Task: estimate the ML-r2SCAN with HSE06 band edges result for a V_Cd center in orthorhombic BeCdSi2As4 (C222) (remark: further charges may be stable).
Answer: trap level Et − Ev (0/-1) 0.13 eV

Q: What does ML-HSE06 give for a Mn_Ga center in chalcopyrite GaAlN2 (remark: further charges may be stable)?
A: The trap level Et − Ev (0/-1) is 1.97 eV.

Task: estimate the ML-r2SCAN with HSE06 band edges result for a V_Cd center in orthorhombic Hg2Cd2TeS3 (Cmm2) (remark: further charges may be stable).
Answer: trap level Et − Ev (0/-1) 0.46 eV

Q: What does ML-DD-RSH-CAM give for a F_O center in rhombohedral RhOF (R-3) (remark: further charges may be stable)?
A: The trap level Et − Ev (0/-1) is 2.93 eV.

Task: estimate the ML-r2SCAN with HSE06 band edges result for a N_O center in rhombohedral Ba6SrZr(BO3)6 (R-3) (remark: further charges may be stable).
Answer: trap level Et − Ev (0/-1) 2.21 eV

Task: estimate the ML-HSE06 result for a V_Cl center in monoclinic Pr3Np2CCl11 (P21/c) (remark: further charges may be stable; 4f levels left out).
Answer: trap level Et − Ev (0/-1) 2.63 eV

Task: estimate the ML-HSE06 result for a H_i center in rhombohedral zinc(II) carbonate (ZnCO3) (R-3c) (remark: further charges may be stable).
Answer: trap level Et − Ev (0/-1) 3.63 eV

Task: estimate the ML-r2SCAN with HSE06 band edges result for a Sc_Hf center in rhombohedral CaSc2HfO6 (R3) (remark: further charges may be stable).
Answer: trap level Et − Ev (0/-1) 1.08 eV

Q: What does ML-r2SCAN+rVV10 with HSE06 band edges give for a Ge_Bi center in monoclinic Bi(NaSeO3)(SeO3) (Cc) (remark: further charges may be stable)?
A: The trap level Et − Ev (0/-1) is 2.25 eV.

Q: What does ML-r2SCAN with HSE06 band edges give for F vacancy in AgZnScF6 (P-31c) (remark: further charges may be stable)?
A: The trap level Et − Ev (0/-1) is 3.59 eV.

Q: What does ML-r2SCAN with HSE06 band edges give for a C_O center in monoclinic Sr9Cu2Zn4O14 (C2/m) (remark: further charges may be stable)?
A: The trap level Et − Ev (0/-1) is 2.57 eV.

Task: estimate the ML-HSE06 result for a N_S center in trigonal lithium hexathiohypodiphosphate (Li4P2S6) (P-3m1) (remark: further charges may be stable).
Answer: trap level Et − Ev (0/-1) 0.61 eV

Task: estimate the ML-r2SCAN+rVV10 with HSE06 band edges result for a V_Cu center in orthorhombic CaYCuTeSe2 (Cmcm) (remark: further charges may be stable).
Answer: trap level Et − Ev (0/-1) 0.00 eV

Task: estimate the ML-DD-RSH-CAM result for a P_S center in stannite Cu2BeSnS4 (remark: further charges may be stable).
Answer: trap level Et − Ev (0/-1) 1.16 eV

Task: estimate the ML-HSE06 result for a Zr_La center in cubic lanthanum gallium garnet (La3Ga5O12) (Ia-3d) (remark: further charges may be stable).
Answer: trap level Et − Ev (0/-1) 5.12 eV

Q: What does ML-HSE06 give for C on P's site in ZnSiAsP (Cc) (remark: further charges may be stable)?
A: The trap level Et − Ev (0/-1) is 0.02 eV.

Q: What does ML-r2SCAN with HSE06 band edges give for P on Cu's site in Ca3Cu2Zn2P4 (P-3m1) (remark: further charges may be stable)?
A: The trap level Et − Ev (0/-1) is 0.32 eV.

Q: What does ML-DD-RSH-CAM give for a Li_Mg center in rhombohedral magnesium titanium trioxide (MgTiO3) (R-3) (remark: further charges may be stable)?
A: The trap level Et − Ev (0/-1) is 1.84 eV.

Q: What does ML-r2SCAN with HSE06 band edges give for a Sc_Hf center in orthorhombic Ca2Al2Hf2O9 (Pbcn) (remark: further charges may be stable)?
A: The trap level Et − Ev (0/-1) is 1.47 eV.

Task: estimate the ML-DD-RSH-CAM result for S vacancy in CaGa2S4 (R-3m) (remark: further charges may be stable).
Answer: trap level Et − Ev (0/-1) 2.29 eV

Q: What does ML-DD-RSH-CAM give for a P_S center in cubic iron monosulfide (FeS) (F-43m) (remark: further charges may be stable)?
A: The trap level Et − Ev (0/-1) is 1.51 eV.

Q: What does ML-DD-RSH-CAM give for a V_Bi center in trigonal Bi2Mg2Te5 (P-3m1) (remark: further charges may be stable)?
A: The trap level Et − Ev (0/-1) is 0.02 eV.

Task: estimate the ML-r2SCAN with HSE06 band edges result for O on H's site in RbIrCdH6 (P312) (remark: further charges may be stable).
Answer: trap level Et − Ev (0/-1) 2.49 eV

Task: estimate the ML-r2SCAN with HSE06 band edges result for a Mg_Al center in monoclinic Cu2GaAlSe2S2 (C2) (remark: further charges may be stable).
Answer: trap level Et − Ev (0/-1) 0.08 eV

Task: estimate the ML-r2SCAN with HSE06 band edges result for a Cr_W center in rhombohedral Y6WO12 (R-3) (remark: further charges may be stable).
Answer: trap level Et − Ev (0/-1) 1.71 eV

Q: What does ML-r2SCAN with HSE06 band edges give for a Nb_W center in sanmartinite (zinc tungsten oxide) (remark: further charges may be stable)?
A: The trap level Et − Ev (0/-1) is 0.86 eV.

Q: What does ML-HSE06 give for a N_O center in orthorhombic CaSi2O5 (Cmcm) (remark: further charges may be stable)?
A: The trap level Et − Ev (0/-1) is 1.98 eV.

Q: What does ML-HSE06 give for a V_Se center in tetragonal CuAl3Te2Se2 (P-4m2) (remark: further charges may be stable)?
A: The trap level Et − Ev (0/-1) is 1.06 eV.

Q: What does ML-r2SCAN with HSE06 band edges give for a F_i center in monoclinic CaScAsBr3F11 (C2/c) (remark: further charges may be stable)?
A: The trap level Et − Ev (0/-1) is 1.60 eV.

Task: estimate the ML-HSE06 result for a Se_Cd center in tetragonal CuCd2InSe4 (I-42m) (remark: further charges may be stable).
Answer: trap level Et − Ev (0/-1) 1.07 eV

Q: What does ML-DD-RSH-CAM give for a H_i center in tetragonal strontium tungsten oxide (SrWO4) (I41/a) (remark: further charges may be stable)?
A: The trap level Et − Ev (0/-1) is 6.04 eV.

Task: estimate the ML-r2SCAN with HSE06 band edges result for a C_P center in orthorhombic GaAl4P5 (Imm2) (remark: further charges may be stable).
Answer: trap level Et − Ev (0/-1) 0.06 eV